formula & space group & system & method & remark & result \\
\hline
a-Ta$_{0.63}$W$_{0.37}$O$_{2.685}$ & - & - & ML-r²SCAN with HSE06's shift & a learned potential made the glass; this method failed a lab check & predicted Tauc gap energy E$_T$ 4.14 eV \\
YScO$_3$ (001) deposited on InP (110) & - & - & ML-r²SCAN+rVV10 with HSE06 band edges & - & valence band offset ΔE$_v$ (positive if lower in InP) -2.06 eV \\
ZnSnO3 & R3c & Li on Zn's site & ML-r²SCAN with HSE06 band edges & further charges may be stable & transition level ε(0/−) measured from the VBM 0.79 eV \\
tetragonal Sr$_5$ZnGaGe & I4/mcm & - & ML-r²SCAN & - & compression modulus 26.1 GPa \\
a-Co$_{29}$N$_{41}$Sc$_{30}$ & - & - & ML-r²SCAN & a learned potential made the glass & density 4.96 g/cm^3 \\
orthorhombic Ge$_2$V$_2$SO$_{12}$ (010) surface & Pbcn & - & ML-r²SCAN & - & surface energy σ 0.55 J/m2 \\
ZrNbMn4 & C2/m & (001) surface & ML-r²SCAN & - & surface energy σ 2.15 J/m2 \\
Sn(100) on LiF(001) (rock salt structure) & - & - & ML-r²SCAN+rVV10 with HSE06 band edges & - & electron injection barrier 6.21 eV \\
KLuBeS3 & Cmcm & - & ML-r²SCAN+rVV10 & - & hole mass 0.80 m_0 \\
a-As$_{26}$Ge$_{27}$Sb$_8$Te$_{39}$ & - & - & an ML model of a learned potential & - & density 5.27 g/cm^3 \\
orthorhombic RhPd$_3$P$_2$ (111) surface & Pnma & - & an ML model of the study of adsorption in HSE06+D4 (starting from r²SCAN+rVV10's structures) & - & S* adsorption energy ΔE$_{ads}$ (hybrid DFT, HSE06+D4) -1.15 eV \\
a-Mg$_{0.58}$Sc$_{0.42}$O$_{1.21}$ & - & - & an ML model of a learned potential & - & density 3.46 g/cm^3 \\
F-43m SiC(110) on Ia-3 Dy2O3(110) & - & - & ML-r²SCAN+rVV10 with HSE06 band edges & 4f levels left out & valence band offset ΔE$_v$ (positive if lower in Dy$_2$O$_3$) 1.99 eV \\
BNH4 & P4mm & (001) surface & ML-r²SCAN+rVV10 & - & VBM depth below vacuum 6.36 eV \\
orthorhombic BaAsF$_5$ & Pbcm & - & ML-r²SCAN & - & compression modulus 35.6 GPa \\
In$_{0.1875}$Ga$_{0.8125}$As$_{0.625}$Sb$_{0.375}$–In$_x$Ga$_{1-x}$P (x = 0.3125) heterointerface, (110) orientation, at the in-plane lattice constant of GaSb & - & - & ML-HSE06 with spin–orbit coupling & this method failed a lab check & conduction band offset ΔE$_c$ (positive if lower in In$_{0.1875}$Ga$_{0.8125}$As$_{0.625}$Sb$_{0.375}$) 0.06 eV \\